# Learned estimates of DFT results for possibly hypothetical materials (not calculations)

We ran ML-r2SCAN+rVV10 on the NiSi (111)/Ni (111) interface (remark: this method failed a lab check) and found that its ideal work of separation is 3.93 J/m^2.

We ran ML-r²SCAN on amorphous Te<sub>0.82</sub>Zn<sub>0.18</sub>O<sub>x</sub> (remark: a learned potential made the glass) and found that its static relative permittivity is 20.5.

We ran ML-r2SCAN with HSE06 band edges on InAs (001) with an ErAu<sub>2</sub> overlayer (remark: this method failed a lab check; 4f levels left out) and found that its barrier height Φ<sub>Bn</sub> is -0.64 eV.

We ran ML-r2SCAN+rVV10 with HSE06 band edges on FeNi<sub>3</sub> (100) on top of InGaP<sub>2</sub> (001) [zincblende (100)] (remark: this method failed a lab check) and found that its barrier height Φ<sub>Bn</sub> is 0.98 eV.

When Lu<sub>8</sub>ZrWO<sub>15</sub> [Pna2<sub>1</sub>] is calculated with ML-r2SCANh, the ΔE<sub>f</sub> is -3.60 eV atom⁻¹.

We ran ML-r²SCAN on BiRuO<sub>4</sub> [P2<sub>1</sub>] and found that its bulk modulus is 119 GPa.

When BaSrY<sub>2</sub>S<sub>5</sub> [P4/mmm] is calculated with ML-optB86b-vdW, the ΔE<sub>f</sub> is -2.21 eV atom⁻¹.

We ran ML-r2SCAN+rVV10 on amorphous As<sub>0.49</sub>Te<sub>0.35</sub>Ge<sub>0.1</sub>Sb<sub>0.06</sub> (remark: a learned potential made the glass) and found that its elastic modulus (E) is 23.8 GPa.

When Sc2UPt2 [Immm] is calculated with ML-r²SCAN, the plasma energy ħω_p is 2.56 eV.

We ran ML-r2SCAN+rVV10 on amorphous As51Se42Te7 (remark: a learned potential made the glass) and found that its dens. is 4.59 g/cm^3.

We ran ML-r²SCAN on Al<sub>5</sub>P<sub>3</sub>Po<sub>3</sub> [Pc] and found that its bulk modulus is 53 GPa.

When the Hf<sub>3</sub>AlC<sub>2</sub>(100) surface [P4<sub>2</sub>/mmc] is calculated with ML-r2SCAN+rVV10, the vacuum work function is 3.80 eV.

We ran ML-HSE on K9Ti6Cd2Fe4Br43 [P3] and found that its ion-clamped dielectric constant is 3.50.

When bilayer ZrMnSe<sub>4</sub> is calculated with ML-r2SCAN+rVV10 (remark: this method failed a lab check), the W<sub>sep</sub> is 0.319 J/m^2.

When the CaZn<sub>3</sub>O<sub>5</sub>(001) surface [Cmcm] (from the bulk band edges) is calculated with ML-r2SCAN+U, the ionization potential is 5.05 eV.

When Ba6ZrO8 [Fm-3m] is calculated with ML-r²SCAN, the ε<sub>∞</sub> (r2SCAN) is 3.68.

When the (10-10) surface of FrZnSb [P63/mmc] is calculated with ML-r2SCAN+rVV10, the surface energy is 0.45 J/m^2.

When the Nb<sub>Si</sub> defect in Bi<sub>2</sub>Si<sub>3</sub>O<sub>9</sub> [P6<sub>3</sub>/m] is calculated with ML-DD-RSH-CAM (remark: further charges may be stable), the E(-/0) - E<sub>VBM</sub> is 5.32 eV.

When YB<sub>2</sub> (11-20) on top of P (010) is calculated with ML-r2SCAN+rVV10 with HSE06 band edges (remark: this method failed a lab check), the barrier height Φ<sub>Bn</sub> is 0.23 eV.

We ran ML-GGA-PBEsol on Mg<sub>5</sub>Se<sub>2</sub>S<sub>5</sub> [C2/m] and found that its estimated bandgap energy is 1.28 eV.

We ran ML-r2SCAN+rVV10 on Na(110) on PbWO4(101) (scheelite structure) (remark: this method failed a lab check) and found that its ideal work of separation is 0.62 J/m^2.

We ran ML-r²SCAN on amorphous SiO2/HfO2 with an oxide layer of 75% Th and 25% Sr (remark: a learned potential made the glass; this method failed a lab check; the HfO2 is largely crystalline) and found that its V<sub>th</sub> shift is -0.614 V.

When NiSbF [Pmmn] is calculated with ML-r²SCAN, the shear modulus of elasticity is 29.8 GPa.

We ran ML-r²SCAN on HfSi<sub>2</sub>N<sub>12</sub>O<sub>36</sub> [P3<sub>1</sub>21] and found that its static dielectric constant is 5.06.